Ta6ReCo6 (R-3m) | ML-r2SCAN | interband ε2 (1.5 eV): 36.8
Fr2HfI6 (Fm-3m) | ML-r²SCAN+rVV10 shifted to the HSE06 gap | direct absorption at 589 nm: 0.0 per μm
Zn2InSb (P-6m2, no. 187) | ML-r2SCAN | interband ε2 (0.5 eV): 59
Ba2In3Sn2 (C2/m) | ML-r2SCAN | estimated band gap with spin-orbit coupling: 0.00 eV
SrHf3IrAuO5 (P4/mmm, no. 123) | ML-r2SCAN | states at the Fermi level: 0.161 per eV per atom
Ba3Ga2(PO4)4 (P21/c, no. 14) | ML-r²SCAN shifted to the HSE06 gap | Abbe number: 74
Li4Ca8InAu3 (F-43m, no. 216) | ML-r2SCAN | density: 4.10 g/cm³
Sc2Ag3 (Fdd2, no. 43) | ML-r2SCAN | permittivity at 633 nm (ε1): -5.8
La7TbBi7IO32 (P1, no. 1) | ML-r²SCANh (remark: 4f moments left out) | magnetic moment: 0.000 μB per atom
Li2GeSeBr2F8 (P1, no. 1) | ML-r²SCAN shifted to the HSE06 gap | birefringence at long wavelengths: 0.31
CoGa3 on F-terminated diamond(110) | ML-r²SCAN with HSE06 band edges (remark: this method failed a lab check) | hole barrier: 4.38 eV
Na2TaNbSe4 (P-6m2, no. 187) | ML-r²SCAN shifted to the HSE06 gap | refractive index at 589 nm (along c): 3.14